crystal, symmetry, theory, band gap E_g including spin-orbit coupling (r2SCAN) [eV]
Ag2BaCl6K2, "C2/m, #12", ML-r2SCAN + spin-orbit coupling, 3.52
Br6GePb2, "C2/m, #12", ML-r2SCAN + spin-orbit coupling, 2.23
BeMg3Te4, "P-43m, #215", ML-r2SCAN + spin-orbit coupling, 2.62
CdGd2O6Sn, "R3, #146", ML-r2SCAN + spin-orbit coupling, 3.11
SbAl2As2, P21/c, ML-r2SCAN + spin-orbit coupling, 0.79
C7H3NaN2O2S, "P21/c, #14", ML-r2SCAN + spin-orbit coupling, 2.60
C12H10SbCl3N2, "P-1, #2", ML-r2SCAN + spin-orbit coupling, 2.10
C15H13N3O2, "C2/m, #12", ML-r2SCAN + spin-orbit coupling, 2.56